Machine-learning estimates, not calculations

With surrogate HSE06, we obtain for a Co–Y defect pair (Co$_{i}$–Y$_{Al}$) in sapphire (aluminum oxide) (remark: shallow levels aren't counted) a transition level above valence band (+3/+2) of 1.02 eV.